1. Ti-terminated tetragonal perovskite-structured PbTiO₃ (100) covered by RuAl (110): ML-r2SCAN+rVV10 (remark: this method failed a lab check) work of separation 1.73 J/m^2
2. AgTc on amorphous ZrO2: ML-r²SCAN (remark: a learned potential made the glass) work per unit area to separate the interface without relaxation 0.63 J/m^2